Rough figures, taken from calculations and perturbed at random.

Within the approximate r²SCAN with HSE06 band edges approximation, the hole Schottky barrier for a film of WSi2 on H-terminated diamond(001) (remark: this method failed its lab check) takes the value 0.4 eV.
The approximate r²SCAN+rVV10 with HSE06 band edges result for the hole Schottky barrier of TiSi(001) on MgF2(110) (remark: this method failed a lab check: a barrier's change between two metals on one substrate) is about 7.53 eV.
In the case of α-W(111) on trigonal La2O3(0001) (remark: this method failed a lab check: a barrier's change between two metals on one substrate), the hole Schottky barrier from approximate r²SCAN+rVV10 with HSE06 band edges is 2.75 eV.
The approximate r²SCAN+rVV10 with HSE06 band edges number for the hole Schottky barrier of FePd(001) on orthorhombic BaTiO3(010) (remark: this method failed a lab check: a barrier's change between two metals on one substrate) is about 3.52 eV.
If you need the hole Schottky barrier for I41md NbAs(001) on P-3m1 Ag2BaS2(10-11) (remark: this method failed a lab check: a barrier's change between two metals on one substrate), approximate r²SCAN+rVV10 with HSE06 band edges gives about 2.03 eV.
If you need the hole Schottky barrier for P4/mmm MnIr(112) on F-43m ZnS(110) (remark: this method failed a lab check: a barrier's change between two metals on one substrate), approximate r²SCAN+rVV10 with HSE06 band edges gives 1.43 eV.
Our approximate r²SCAN with HSE06 band edges estimate of the hole Schottky barrier for a film of NbGe2 on diamond(001) (remark: this method failed its lab check) is 1.2 eV.
Within the approximate r²SCAN with HSE06 band edges approximation, the hole Schottky barrier for a film of Tl on InAlAs2(001) (remark: this method failed a lab check: a barrier's change between two contacts on one III–V crystal; this method failed a lab check: a barrier's change between two nitrides or other such compounds on Si or Ge) takes the value 1.0 eV.
For the hole Schottky barrier for Pm-3m ScAl3(110) on Ia-3 La2O3(110) (remark: this method failed a lab check: a barrier's change between two metals on one substrate), the approximate r²SCAN+rVV10 with HSE06 band edges value is 4.30 eV.
The approximate r²SCAN+rVV10 with HSE06 band edges value of the hole Schottky barrier for HfN(100) on triclinic HfZrO4(001) [baddeleyite (001)] (remark: this method failed a lab check: a barrier's change between two metals on one substrate) is about 5.09 eV.
The hole Schottky barrier that approximate r²SCAN with HSE06 band edges assigns to a film of Y3Si5 on ZnO(0001) (remark: this method failed its lab check) is 2.2 eV.
Density functional theory with approximate r²SCAN+rVV10 with HSE06 band edges puts the hole Schottky barrier for Pm-3n Cr3Si(100) on I4/mmm Sr4As2O(001) (remark: this method failed a lab check: a barrier's change between two metals on one substrate) at 1.6 eV.
Using approximate r²SCAN with HSE06 band edges, we find that the hole Schottky barrier for a film of HfRu on AlGaN2(000-1) (remark: this method failed its lab check) is about 2.62 eV.
Approximate r²SCAN+rVV10 with HSE06 band edges | ScPd3(110) on RbNdO2(10-14) (remark: this method failed a lab check: a barrier's change between two metals on one substrate; 4f levels left out) | hole Schottky barrier | about 4.04 eV
With the approximate r²SCAN with HSE06 band edges functional, the hole Schottky barrier for a film of Li on ZnSe(001) (remark: this method failed a lab check: a barrier's change between two contacts on one III–V crystal; this method failed a lab check: a barrier's change between two nitrides or other such compounds on Si or Ge) works out to 2.80 eV.
For a film of VRh3 on SiGe(110) (remark: this method failed its lab check), the hole Schottky barrier expected from approximate r²SCAN with HSE06 band edges is 0.2 eV.
